Values estimated by a neural network for possibly hypothetical materials (not first-principles results)

Zr2H7AlO5P in P21, No. 4 | ML-HSE06 | high-frequency dielectric constant 3.88
Ag2SiSe3 in Cmc21, No. 36 | ML-r²SCAN | high-frequency dielectric constant 7.54
LaPO4 in I41/amd, No. 141 | ML-HSE06 | high-frequency dielectric constant 3.00
NiRuHf2Sb2 in I-42d, No. 122 | ML-r²SCAN | high-frequency dielectric constant 17.2
Ca3SbBO3 in P63/mmc, No. 194 | ML-HSE06 | high-frequency dielectric constant 4.83
W2LaTlO8 in P2, No. 3 | ML-r²SCAN | clamped-ion permittivity ε∞ computed with the r2SCAN functional 4.40
La3MnSc5O14 in P321 | ML-r2SCAN+U and HSE06 | high-frequency dielectric constant 4.43
kesterite ZnAg2SiS4 | ML-r2SCANh | high-frequency dielectric constant 5.48
Sn2ThF8 in C2/m, No. 12 | ML-HSE06 | high-frequency dielectric constant 2.85
CrIO5 in Cc, No. 9 | ML-r²SCAN | clamped-ion permittivity ε∞ computed with the r2SCAN functional 5.15
GaAlS3 in Cmc21 | ML-HSE06 | high-frequency dielectric constant 5.38
Zn2GeTiN4 in P21, No. 4 | ML-HSE06 | high-frequency dielectric constant 5.85
TaLi3O4 in C2/c, No. 15 | ML-r²SCAN | high-frequency dielectric constant 3.54
RbC4N5 in P21/c | ML-r²SCAN | high-frequency dielectric constant 2.39
stillwellite-type BaBPO5 | ML-HSE06 | high-frequency dielectric constant 2.68
NiTi2O10As2 in P21/c, No. 14 | ML-HSE06 | high-frequency dielectric constant 3.86